Surrogate-model predictions

We ran surrogate r2SCAN+rVV10 on P6/mmm HfB2(11-20) on P4/nmm PrSF(001) (remark: this method failed a lab check: work of separation) and found that its ideal work of separation (W_sep) is 1.5 J/m^2.

When orthorhombic YGe3(001) on a 4H-CdBr2(0001) substrate is calculated with surrogate r2SCAN+rVV10 (remark: this method failed a lab check: work of separation), the ideal work of separation (W_sep) is 0.36 J/m^2.

We ran surrogate r2SCAN+rVV10 on Pm-3n Nb3Ge(100) on Cmcm InPO4(011) (remark: this method failed a lab check: work of separation) and found that its ideal work of separation (W_sep) is 2.67 J/m^2.

When monoclinic Nb2Se3(10-1) on a cubic SrHg(100) substrate is calculated with surrogate r2SCAN+rVV10, the ideal work of separation (W_sep) is 1.51 J/m^2.